1. Pt2PdAs [P4/mmm]: ML-DFT-r2SCAN Debye temperature 162 K
2. Bi7AsPd8S8 [P4/mbm]: ML-DFT-r2SCAN Debye temperature 215 K